Values estimated by a neural network for known or invented materials (not first-principles results)

ZnRh₃C₂ (zinc rhodium carbide) in #164; ML-r2SCAN meta-GGA; states at Fermi level with spin-orbit coupling 0.431 per eV per atom